## monolayer PtS₂/VTe₂
ML-r²SCAN+rVV10 results
unrelaxed work of separation W_sep: 0.29 J m-2